Machine-learning estimates, not calculations

* zinc-blende GaAs (F-43m), P on Ga's site next to Ti on Ga's site: surrogate HSE06 (remark: shallow levels aren't counted) charge-state transition level (+1/0) referenced to the VBM 0.91 eV
* alpha-Ge, substitutional Zn adjacent to an interstitial O atom (Zn_Ge–O_i): surrogate HSE06 (remark: shallow levels aren't counted) acceptor ionization energy (0/-1) 0.08 eV
* wurtzite GaN (P63mc), B on Ga's site next to Nb on Ga's site: surrogate HSE06 (remark: shallow levels aren't counted) charge-state transition level (+2/+1) referenced to the VBM 2.11 eV
* wurtzite AlN (P63mc), Li on Al's site next to a vacancy of Al: estimated HSE06 (remark: shallow levels aren't counted) charge-state transition level (-3/-4) referenced to the VBM 3.18 eV